Surrogate-model predictions

With surrogate r²SCAN+rVV10, we obtain for P-6m2 LiPd(10-11) on Immm K2PtS2(011) (remark: this method failed a lab check: work of separation) an ideal work of separation of 0.8 J m⁻².